Estimates, from a fitted model

# ML-estimated characteristic Debye temperature [kelvins]; ML-estimated shear modulus [gigapascals]; ML-estimated thermal conductivity [W/(m K)]
MgP3Rh10: 323 77 9.7
NbNi2Zn: 266 49.3 14.6
As6La3Ni20: 325 54 11.9
Bi2CeCo [No. 62]: 194 32.9 3.11
SrAg2SiSe4: 183 15.9 0.499
CeNi6Sn6: 303 55 17.8
Si3AgCl13: 149 4.04 0.68
NaSbZr: 232 27.0 5.2
AuCaSn3: 179 15.9 24.8
AgCo2Li3O8S2: 387 27.8 1.73
Ba2Cu4NdO8: 342 46.2 3.77
CeMnPO0.76F0.24: 308 40.4 2.93
Lu3Pt: 155 22.3 2.98
CaCu2Sb2: 234 20.5 23.7
AgGa0.98Al0.02S2 [I-42d]: 254 20.7 1.19
La0.56Yb0.44Ga2Ir3: 288 76 10.9
Nb0.12Zr0.88: 218 28.8 12.1
Nb20.4Ru5.5Cd0.2Ge3.9: 405 97 12.5
CaSn2: 230 22.9 11.4
LaNiGe0.5N0.5 [No. 109]: 257 38.7 5.2
CeNi0.92Co0.08C2: 424 73 5.3
B2HfP4 [No. 139]: 469 80 11.8
BiPdSb [No. 216]: 179 24.8 15.6
La4Se13Ti5: 244 32.0 0.69
CrGeSe3: 233 21.8 2.78
CeNi12Rh4Si2: 379 84 14.8
Co4OY: 376 62 11.8
Sr5In4Bi5: 147 18.2 4.27
C0.75Si0.25: 1190 199 289
Mo2CdGa2: 366 80 8.9
Zr0.4Se0.6: 275 38.6 6.8
YbB2Pt2C: 302 78 13.5